Neural-network predictions (not first-principles results)

Formula	Method	Remark	Schottky barrier height for electrons [eV]
RhTe₂/PtS₂ monolayer contact	ML-r²SCAN+rVV10 with HSE06 band edges	this method failed a lab check	0.88
TiSe₂/ZrSe₂ monolayer contact	ML-r²SCAN+rVV10 with HSE06 band edges	this method failed a lab check	0.54
MoSi₂(110)/SnS₂ monolayer contact	ML-r²SCAN+rVV10 with HSE06 band edges	this method failed a lab check	0.32
Os(101̄0)/PbI₂ monolayer contact	ML-r²SCAN+rVV10 with HSE06 band edges	this method failed a lab check	0.22
Ru(101̄1)/HfSe₂ monolayer contact	ML-r²SCAN+rVV10 with HSE06 band edges	this method failed a lab check	0.29
Mo(110)/WSSe monolayer (Se side down) contact	ML-r²SCAN+rVV10 with HSE06 band edges	this method failed a lab check	0.89
monolayer MoTe2 on CoSi2(111)	ML-r²SCAN+rVV10 with HSE06 band edges	this method failed a lab check	1.08
Ti₂CCl₂/MoSSe monolayer (S side down) contact	ML-r²SCAN+rVV10 with HSE06 band edges	this method failed a lab check	0.38
monolayer ZrSe2 on AuIn2(111)	ML-r²SCAN+rVV10 with HSE06 band edges	this method failed a lab check	0.24
AuIn₂(111)/MoS₂ monolayer contact	ML-r²SCAN+rVV10 with HSE06 band edges	this method failed a lab check	0.42
TiSe₂/PtSe₂ monolayer contact	ML-r²SCAN+rVV10 with HSE06 band edges	this method failed a lab check	1.24
PdTe₂/Sb₂Te₃ monolayer contact	ML-r²SCAN+rVV10 with HSE06 band edges	this method failed a lab check	0.10